Machine-learning estimates, not calculations

| Crystal | Theory | Remark | Interface separation energy [J/m2] |
|---|---|---|---|
| P63/mmc AuSn(10-10) on P-1 Ca2V2O7(100) | ML-r2SCAN+rVV10 | this method failed a lab check: work of separation | 0.56 |
| orthorhombic FeP$_{2}$(010)/tetragonal Ba$_{4}$As$_{2}$O(101) | ML-r2SCAN+rVV10 | - | 0.9 |
| monoclinic Hf$_{2}$Te(001)/tetragonal BiOF(001) | ML-r2SCAN+rVV10 | this method failed a lab check: work of separation | 0.88 |
| monoclinic TaSe$_{3}$(10$\bar{1}$)/fcc Pd(111) | ML-r2SCAN+rVV10 | - | 1.2 |